About these data: all values are estimated by a machine-learned model of the named method and are neither calculated nor measured. Some random noise has been added.

With exchange and correlation described by ML-estimated HSE06, the binding energy (positive if they attract) (between neutral defects) for the Ca_Si–Cu_Si center in zinc-blende SiGe (No. 216, an ordered alloy) is 1.1 eV.
ML-estimated HSE06 interstitial trapping energy for an interstitial niobium atom attached to a complex of one vacancy and two Be on adjoining lattice sites in Si (remark: all defects neutral): 2.40 eV.
The entry for niobium at an interstitial site at the plane of contact between IrGe (MnP type) and Si (111) (remark: an idealized interface) records the ML-estimated r2SCAN minimum segregation energy (interface minus semiconductor interior, at the most favourable site) as -2.5 eV.
Q: What is the ML-estimated r2SCAN relaxed work of separation (cost per unit area of detaching the film, with the impurity on the more favourable face) for an interface holding 0.17 ML of oxygen between TiN (001) and ζ-Fe2N-type V2C (110) (remark: not checked against measurements)? A: 1.4 J/m².
Result for a layer of Ca (111) on a substrate of FeB-type TiSi (210) with chlorine impurities at 5.5e14 cm⁻² sandwiched between them (remark: this method has passed no lab check, and failed one on pairs that react), ML-estimated r2SCAN+rVV10 level, interfacial work of separation: 1.8 J/m².
[ML-estimated r2SCAN] The dopant segregation energy for sulfur occupying one Si site at the buried interface of Pd-covered SiGe (110) (remark: an idealized interface) is -1.92 eV.
Evaluating the interstitial detachment energy (cost of moving the added interstitial far from the cluster, all species neutral) for the complex formed when an extra aluminum atom between lattice sites joins a vacancy decorated with two Te on adjacent substitutional sites in diamond cubic Si with ML-estimated HSE06 gives 3.68 eV.
Using ML-estimated r2SCAN, we find that the work of separation for Cr (110) on ZrO2 (111) (baddeleyite type) with a sheet density of 8.1e14 oxygen atoms per cm² where the two meet (remark: not checked against measurements) is 1.44 J/m².
Within ML-estimated HSE06, the trap binding energy (last interstitial only, all species neutral, positive if trapped) for a monovacancy with one Si substituted in its first shell in diamond-cubic Ge (Fd-3m) after capturing interstitial ruthenium comes to 4.2 eV.
